# ML estimates for known or invented materials (not simulated directly)

scandium bromide (space group P-1, #2) was studied in ML-r²SCAN+U+rVV10, where its vibrational free energy at 50 K equals 23.9 meV per atom.